Surrogate-model predictions for real and hypothetical materials (not first-principles results):

ML-DFT-r2SCAN run on ZnGa2HfS6 in C2/m finished: bulk modulus = 28.3 GPa
ML-DFT-r2SCAN run on Mg6Be6Ga6P3N19 in C2 finished: shear modulus = 118 GPa